NaGeCl3 (space group R3m) by ML-r²SCAN+rVV10 shifted to the HSE06 gap -> long-wavelength Δn 0.03
tetragonal Ta2Sr4O9 (space group P4/mmm, #123) by ML-r²SCAN shifted to the HSE06 gap -> long-wavelength Δn 0.04
tetragonal LaCaSe2F (space group P4/nmm, #129) by ML-r²SCAN+rVV10 shifted to the HSE06 gap -> long-wavelength Δn 0.13
orthorhombic PuCaK2S4 (space group Imma, #74) by ML-r²SCAN+rVV10 shifted to the HSE06 gap -> long-wavelength Δn 0.22
triclinic AuAl9La4SeO19 (space group P1, #1) by ML-r²SCAN shifted to the HSE06 gap -> long-wavelength Δn 0.03
tetragonal Mo2BaO7 (space group P4/mmm, #123) by ML-r²SCAN shifted to the HSE06 gap -> long-wavelength Δn 0.09
tetragonal TiSi2N4 (space group I-42d, #122) by ML-r²SCAN shifted to the HSE06 gap -> long-wavelength Δn 0.06
orthorhombic Zn2Mg2KAs2P (space group Cmcm, #63) by ML-r²SCAN shifted to the HSE06 gap -> long-wavelength Δn 0.10
orthorhombic Ga2PtCoO6 (space group Pna21, #33) by ML-r²SCAN+U shifted to the HSE06 gap -> long-wavelength Δn 0.07
monoclinic Rb4I2BrF (space group P2/m, #10) by ML-r²SCAN shifted to the HSE06 gap+SOC -> long-wavelength Δn 0.011
Bi3MoO6Cl3 (space group P21/m) by ML-r²SCAN shifted to the HSE06 gap -> long-wavelength Δn 0.13
tetragonal SnMgAg2Te4 (space group I-4, #82) by ML-r²SCAN+rVV10 shifted to the HSE06 gap -> long-wavelength Δn 0.022
triclinic MgMn2Sn2P4O16 (space group P1, #1) by ML-r²SCAN+U shifted to the HSE06 gap -> long-wavelength Δn 0.06
orthorhombic Fr6Te2S (space group Pnma, #62) by ML-r²SCAN+rVV10 shifted to the HSE06 gap -> long-wavelength Δn 0.026
monoclinic Na3TeCl7 (space group Cm, #8) by ML-r²SCAN shifted to the HSE06 gap+SOC -> long-wavelength Δn 0.04
tetragonal PbRb2P4O12 (space group I-4, #82) by ML-r²SCAN shifted to the HSE06 gap -> long-wavelength Δn 0.015
orthorhombic Be5ZnO6 (space group Cmc21, #36) by ML-r²SCAN shifted to the HSE06 gap -> long-wavelength Δn 0.013
orthorhombic KHClF (space group Ima2, #46) by ML-r²SCAN shifted to the HSE06 gap -> long-wavelength Δn 0.10
orthorhombic Sb4S5Cl2 (space group Pnma, #62) by ML-r²SCAN+rVV10 shifted to the HSE06 gap -> long-wavelength Δn 0.4
trigonal Cr2ZrO8 (space group P-3m1, #164) by ML-r²SCAN+rVV10 shifted to the HSE06 gap -> long-wavelength Δn 0.04
monoclinic Hg6Tl5US2Br16Cl (space group P21/m, #11) by ML-r²SCAN+rVV10 shifted to the HSE06 gap -> long-wavelength Δn 0.09
monoclinic Li3Cs3SbF8 (space group C2/m, #12) by ML-r²SCAN+U+rVV10 shifted to the HSE06 gap -> long-wavelength Δn 0.04
InAl2N3 (space group Cm) by ML-r²SCAN+rVV10 shifted to the HSE06 gap -> long-wavelength Δn 0.05
C20O14Cl6Hg3P4 (space group P-1) by ML-r²SCAN+rVV10 shifted to the HSE06 gap -> long-wavelength Δn 0.3
Na2CaGeSe2S2 (space group C2) by ML-r²SCAN shifted to the HSE06 gap+SOC -> long-wavelength Δn 0.10
rhombohedral ZrBi3Li3S8 (space group R-3m, #166) by ML-r²SCAN shifted to the HSE06 gap -> long-wavelength Δn 0.3
triclinic CrRb3K3I4Br4 (space group P-1, #2) by ML-r²SCAN+U+rVV10 shifted to the HSE06 gap -> long-wavelength Δn 0.03
Cs3PbMn2Br9 (space group P-3m1) by ML-r²SCAN+U+rVV10 shifted to the HSE06 gap -> long-wavelength Δn 0.006
NiTeO2 (space group P1) by ML-r²SCAN+U shifted to the HSE06 gap -> long-wavelength Δn 0.26
CaLaSbSe (space group R3m) by ML-r²SCAN+rVV10 shifted to the HSE06 gap -> long-wavelength Δn 0.14
monoclinic C12H14AgF6Ge6P (space group C2/c, #15) by ML-r²SCAN+rVV10 shifted to the HSE06 gap -> long-wavelength Δn 0.08
C7H8Br2O4 (space group C2) by ML-r²SCAN+rVV10 shifted to the HSE06 gap -> long-wavelength Δn 0.16